A fitted model's guesses for possibly hypothetical materials (not simulated directly):

ML-r2SCAN with HSE06 band edges run on Li29Mg7Ti2N17 in R-3m, rhombohedral, C_N (remark: further charges may be stable) finished: (−/0) level relative to the valence band maximum = 1.6 eV
ML-r2SCAN+rVV10 run on rhombohedral RbNdS2(10-14)/orthorhombic GeAsSe(001) stack (remark: this method failed a lab check) finished: work of separation (WoS) = 0.3 J m⁻²
ML-r2SCAN run on Al3Ir2P2 in Cmcm, orthorhombic, (113) facet finished: specific surface energy = 1.2 J m⁻²
ML-HSE06 run on La6Ni6BiO21 in Pmm2, orthorhombic finished: predicted E_gap = 0.0 eV
ML-r2SCAN+rVV10 with HSE06 band edges run on rock-salt magnesium oxide (100)/tetragonal strontium orthotitanate (001) heterojunction, fit 2 finished: valence band discontinuity ΔEv (positive if higher in MgO) = -0.4 eV
ML-r2SCAN+rVV10 run on I-4 ZnGa2Se4(100) on P21/c La2SiO5(010) (remark: this method failed a lab check) finished: work of separation (WoS) = 0.4 J m⁻²
ML-HSE06 run on La2LuGaO6 in P21/c, monoclinic finished: ion-clamped dielectric constant = 4.2
ML-r2SCAN+rVV10 run on cubic lead sulfide (100)/tetragonal zirconium silicon sulfide (001) stack (remark: this method failed a lab check) finished: work of separation (WoS) = 0.5 J m⁻²
ML-r2SCAN+rVV10 with HSE06 band edges run on orthorhombic CsS(010)/rhombohedral yttrium oxyfluoride (0001) heterojunction finished: valence band discontinuity ΔEv (positive if higher in CsS) = 3.0 eV
ML-HSE06 run on ordered SiSe1.5S0.5 in Cm, monoclinic finished: ion-clamped dielectric constant = 4.4
ML-HSE06+SOC run on junction between Cd0.25Mg0.75S0.4375Se0.5625 and Zn0.0625Cd0.25Mg0.6875Se on a (001) Zn0.5Cd0.5Se substrate (remark: this method failed a lab check) finished: valence band discontinuity ΔEv (positive if higher in Cd0.25Mg0.75S0.4375Se0.5625) = -0.3 eV
an ML model of a dielectric-dependent hybrid+SOC run on junction between β-Al1.25In0.5Ga0.25O3 and β-Al0.75In0.25GaO3 on a (−201) β-Ga2O3 substrate (remark: this method failed a lab check) finished: valence band discontinuity ΔEv (positive if higher in β-Al1.25In0.5Ga0.25O3) = 0.1 eV
ML-r2SCAN+rVV10 with HSE06 band edges run on hexagonal zinc(0001) on an anti-Ruddlesden–Popper Ca4Bi2O(001) substrate (remark: this method failed a lab check) finished: electron barrier height = 0.8 eV
ML-HSE06 run on Li2ZnGeTe4 in I-4, tetragonal (remark: without LO-TO splitting) finished: maximum zone-center phonon frequency (no LO-TO splitting) = 329 1/cm
ML-r2SCAN on a learned potential's paths run on Zr3Cr3O in Fd-3m, O migration by the vacancy mechanism, path: the easiest finished: migration barrier = 2.7 eV
ML-r2SCAN+rVV10 run on Se4H3N3S in Pna21 finished: electron effective mass = 2.0 mₑ